Estimates, from a fitted model

Table. ML-estimated static relative permittivity.
Mg3(BiO3)2 = 18.0
Cl9Rb3W = 6.5
Sr0.4Ca0.6O = 13.3
AgDyMoO8W = 13.8
Ba2Eu0.95Y0.05NbO6 (space group I4/m) = 39.3
YYbS3 = 17.1
CLiY = 23.0
Co2Eu2O3S2 (space group I4/mmm) = 17.0